Surrogate-model predictions

Crystal, Theory, Remark, Work of separation [J/m²]
R-3m KNdTe2 (10-11) covered by Pm-3m ScAl3 (100), ML-estimated r2SCAN+rVV10, this method failed a lab check: work of separation, 0.57
Ce (111) bonded to SrO (001), ML-estimated r2SCAN+rVV10, this method failed a lab check: a work of adhesion's change between two substrates, 1.11
R-3m B6O (01-12) covered by R-3 MnTiO3 (01-12), ML-estimated r2SCAN+rVV10, -, 2.68
Im-3m Mo (111) covered by R-3m MoB2 (10-14), ML-estimated r2SCAN+rVV10, -, 4.06
Pm-3m NdZn (100) covered by P63/mmc Sm (0001), ML-estimated r2SCAN+rVV10, -, 2.24
Pm-3m Ti3InN (100) covered by P63/mmc V2AlC (0001), ML-estimated r2SCAN+rVV10, -, 4.26
Pn-3m SiC2N4 (110) covered by Fm-3m LaH2 (110), ML-estimated r2SCAN+rVV10, this method failed a lab check: work of separation, 1.43
R-3m NaYS2 (0001) covered by Fm-3m K2PdCl6 (111), ML-estimated r2SCAN+rVV10, -, 0.53
P21/m MoTe2 (001) covered by P-3m1 Ta2C (0001), ML-estimated r2SCAN+rVV10, -, 1.91
Pm-3m SrHg (110) covered by Cmcm TaB (010), ML-estimated r2SCAN+rVV10, -, 2.41
P63/mmc Co (10-10) covered by P63/mmc PtSn (10-11), ML-estimated r2SCAN+rVV10, -, 3.06
I4/mmm TiGa3 (112) covered by Pnma NiGe (101), ML-estimated r2SCAN+rVV10, -, 2.69
Pm-3m HoTl(110) on P21/m Pt6Si5(001), ML-estimated r2SCAN+rVV10, -, 2.98
Rh(001) on MoSi2(001) (molybdenum disilicide structure), ML-estimated r2SCAN+rVV10, "this method has passed no lab check, and failed one on pairs that react", 5.53
P63/mmc NbSe2(0001) on Fd-3m TiW(111) [bcc (111)], ML-estimated r2SCAN+rVV10, -, 2.87
F-43m GaAs (110) covered by P4/nmm LaCuOS (102), ML-estimated r2SCAN+rVV10, -, 0.87